The following values are all machine-learning estimates of the named functional's results, rather than calculations or measurements. Some random noise has been added.

The entry for Re(0001) on YVO4(100) (zircon structure) with 7.9e14 Cl atoms per square centimetre between them (remark: this method failed a lab check: a work of adhesion's change between two substrates) records the ML-estimated r2SCAN+rVV10 relaxed interfacial work of separation as about 0.5 J/m².
In the ML-estimated HSE06 description of a vacancy left by a missing O atom directly beside substitutional Au on the Al site in θ-Al2O3, the pair binding strength (energy by which the neutral pair lies below its separate neutral constituents) is 5.4 eV.
ML-estimated r2SCAN bulk-to-interface segregation energy for Be on the Si sublattice where CaGe2 (CaSi2 type) meets Si(111) (remark: an idealized interface): -0.71 eV.
Next is NiAl(110) bonded to Ta-ended Ta2B(001) (CuAl2 structure) with an amount of Cl equivalent to 0.21 ML in between (remark: this method has passed no lab check, and failed one on pairs that react), where ML-estimated r2SCAN+rVV10 puts the relaxed separation work at 0.80 J/m2.
Within the ML-estimated r2SCAN approximation, the dopant segregation energy (positive if the dopant prefers the semiconductor interior to every interface site) for one Nb atom in an interstitial position in the interfacial region of RhSi/Ge(001) (remark: an idealized interface) takes the value about -3.1 eV.
In the ML-estimated HSE06 description of a single F interstitial immediately neighbouring Be on the Si sublattice in silicon, the defect binding energy (pair and separate parts all uncharged, positive means bound) is 2.00 eV.
Entry for ZrO2(101) (tetragonal zirconia structure) covered first with 1/4 ML of Cl and then with Ir(111) (remark: this method failed a lab check: a work of adhesion's change between two substrates): ML-estimated r2SCAN+rVV10 work of separation = 0.3 J/m².
